Crystal, Symmetry, Case, Method, Remark, Result
"a-Al2O3–Mg3Hf interface, with 2 O/nm² at the interface", -, -, ML-DFT (r2SCAN), a learned potential made the glass; this method failed a lab check, effective work function 3.3 eV
CoBe2O6, P42/mnm, -, ML-r²SCAN+U, -, shear modulus 110 GPa
Fd-3m PrMg2(100) on I4/mmm Na4OI2(001), -, -, ML-r²SCAN+rVV10 with HSE06 band edges, this method failed a lab check; 4f levels left out, electron barrier 0.8 eV
VNi2P3O9, P2/c, -, ML-r²SCAN+U and HSE06, -, electronic permittivity 3.2
orthorhombic AuNaAs, Imm2, "V_Na[0] defect, under sodium-rich conditions", ML-DFT (r2SCAN), -, formation energy 1.7 eV
cubic CeLiGe4(100) slab, F-43m, -, ML-DFT (r2SCAN), -, work function 3.9 eV
NbIr/SiGe(001) interface, -, -, ML-DFT (r2SCAN), -, interface energy 0.4 J/m²
Sm3ReO8, P21/c, Sm on Re's site, ML-r²SCAN with HSE06 band edges, further charges may be stable; 4f levels left out, transition level above valence band (0/-1) 1.0 eV
triclinic Al4Zr6Ca3CO19, P-1, -, ML-DFT (r2SCAN), without LO-TO splitting, highest zone-center phonon frequency 859 cm⁻¹
amorphous SiO2/HfO2 gate stack with GaO_x dipole layer, -, -, ML-DFT (r2SCAN), a learned potential made the glass; this method failed a lab check; the HfO2 is largely crystalline, threshold shift 0.13 V
tetragonal Mg2LiNTe, P4/mmm, -, ML-DFT (r2SCAN), -, shear modulus 62 GPa
trigonal Pu2RbBr6, P-31m, -, ML-DFT (r2SCAN), -, formation energy -2.0 eV per atom